Machine-learning estimates, not calculations

monoclinic hafnium(IV) oxide, silver–sodium complex (Ag_Hf–Na_Hf) | ML-HSE06 | pair binding energy (energy cost of separating the pair) for (Ag_Hf–Na_Hf)⁰ formed from Ag_Hf⁰ + Na_Hf⁰: 1.07 eV